SrLa$_2$CrO$_6$ (P$\bar{1}$) / ML-r2SCAN+U / elastic tensor component C$_{44}$: 53.7 GPa
ScMg$_2$ (Cmcm) / ML-DFT-r2SCAN / Im ε$_{inter}$ at ħω = 5 eV: 5.24
Sb$_2$TeC$_3$ (Pm) / ML-DFT-r2SCAN / total magnetic moment per atom: 0.000 μB per atom
Cs3Mn3Fe9Si4N (P4/mmm) / ML-DFT-r2SCAN / transverse speed of sound: 2.16 km/s